Estimates for ideal, clean interfaces

ML-estimated r2SCAN+rVV10 run on CaGeN₂(001)/NaInS₂(101̄4) interface finished: ideal work of separation (W_sep) = 1.12 J m-2
ML-estimated r2SCAN+rVV10 run on NdCd(110)/Ti₂GaN(101̄0) interface finished: ideal work of separation (W_sep) = 1.63 J m-2